Surrogate-model predictions

We ran ML-estimated r2SCAN+rVV10 on Bi2GeTe4(0001) [R-3m] on an Ar(111) [Fm-3m] substrate and found that its work of separation is 0.16 J m-2.